At the ML-r2SCAN+rVV10 level, SbTe2Au6Se2S (Amm2) shows a Debye temperature ΘD based on the mean phonon frequency ⟨ω⟩ of 216 K.
At the ML-r2SCAN+U level, trigonal PaO(SeO3) (P3c1) shows a Debye temperature ΘD based on the mean phonon frequency ⟨ω⟩ of 624 K.
According to ML-r2SCAN+U, triclinic Mg2InWO6 (P1) has a Debye temperature ΘD based on the mean phonon frequency ⟨ω⟩ of 712 K.
According to ML-DFT-r2SCAN, triclinic Cs4GeO4 (P-1) has a Debye temperature ΘD based on the mean phonon frequency ⟨ω⟩ of 400 K.